Machine-learned estimates follow: all values approximate what the named method would give, and none is a calculation or measurement. Some random noise has been added.

The ML-predicted HSE06 functional places the neutral-pair binding energy (positive when the pair is more stable than its separate neutral parts) for interstitial Cu in the first coordination shell of interstitial Cl in wurtzite ZnO at about 2.8 eV.
The defect-defect binding energy that ML-predicted HSE06 assigns to Sc at an interstitial site with vanadium at an interstitial site as its nearest neighbour in GaAs (F-43m) (remark: all defects neutral) is 1.1 eV.
For Ni(111) bonded to Al2O3(100) (β-gallia structure) with 0.60 ML of F in between (remark: not checked against measurements), we find the ML-predicted r2SCAN work of adhesion (energy per area to part the interface into relaxed surfaces, leaving the impurity where the energy is lower) to be 0.4 J/m2.
Applied to the RuAl(110)/W2C(101) (ζ-Fe2N structure) interface after the addition of C at 1/3 monolayer coverage (remark: this method has passed no lab check, and failed one on pairs that react), ML-predicted r2SCAN+rVV10 gives the impurity-modified work of separation as about 3.8 J/m2.
With ML-predicted r2SCAN+rVV10, the relaxed work of separation (cost per unit area of detaching the film, with the impurity on the more favourable face) for the Rh(111)/zircon-type ZrSiO4(100) interface after the addition of 5.1e14 S atoms per square centimetre (remark: this method failed a lab check: a work of adhesion's change between two substrates) is 0.4 J/m2.
The table lists the ML-predicted r2SCAN+rVV10 work of separation (relaxed, with the impurity staying on whichever surface gives the lower energy) for the In(101)/lithium niobate-type LiNbO3(11-20) stack with 1.2e15 B atoms per square centimetre between the layers (remark: this method failed a lab check: a work of adhesion's change between two substrates) as 0.47 J/m2.
For one In atom in place of a host Si atom located at the Si(001)/amorphous SnO2 boundary (remark: an idealized interface; a learned potential made the glass), the interfacial segregation energy (energy at the preferred interface site, taking the semiconductor interior as zero) expected from ML-predicted r2SCAN is 0.1 eV.
Going by ML-predicted HSE06, the pair binding strength (energy by which the neutral pair lies below its separate neutral constituents) for H substituting for Si next to one Ti atom in an interstitial position in Si should be 2.5 eV.
Property: defect-pair binding energy; system: one Sc atom in an interstitial position directly beside a single Cd atom replacing Si in SiGe, ordered as zinc blende (the real alloy is random) (remark: all defects neutral); ML-predicted HSE06 value: 2.0 eV.
Modelling the Sn(100)-on-Ta-ended Ta2N(0001) (ε-Fe2N structure) interface carrying 2.5e14 Cl atoms per square centimetre (remark: not checked against measurements) with ML-predicted r2SCAN, one finds that the relaxed adhesion energy (work per area to split the interface, minimized over which surface keeps the impurity) is 1.77 J/m2.
